Surrogate-model predictions for possibly hypothetical materials (not first-principles results).

We ran ML-r²SCAN on GaSb₃Ir₂Au₁₆ (P4̄m2) and found that its bandgap calculated with spin–orbit coupling (SOC) is 0.0 eV. We ran ML-r²SCAN on the Co₈O₁₅(001) surface (P1̄) and found that its half the trace of the surface stress tensor (tensile positive) is -0.1 N/m. When Dy2Ti4O11 (C2/c) is calculated with ML-HSE, the n is 2.1. We ran ML-r²SCAN+rVV10 on Sr₂YP₂ (Ibam) and found that its ρλ along the most favorable axis is 49 ×10⁻¹⁶ Ω m². When Na₇Al₈AgHg₁₆Se₃₂ (P1) is calculated with ML-r²SCAN, the r²SCAN bandgap excluding SOC is 0.9 eV. We ran ML-r²SCAN on Ni₂RhB (Cmcm) and found that its shear wave velocity is 2.9 km s⁻¹. When BaPd₂In₁₀ (Fmmm) is calculated with ML-r²SCAN, the cell volume per atom is 25 Å³ per atom. When Ac₈Sn₅C (I4̄) is calculated with ML-r²SCAN, the bandgap calculated with spin–orbit coupling (SOC) is 0.0 eV.